Estimates from a network trained on simulations (not simulated directly):

ScSn2/AlGaN2(000-1) Schottky contact by ML-r2SCAN with HSE06 band edges (remark: this method failed a lab check) => Φ_Bn 1.5 eV
Ag/β-Ga2O3(-201) Schottky contact by ML-r2SCAN with HSE06 band edges (remark: this method failed a lab check) => Φ_Bn 1.0 eV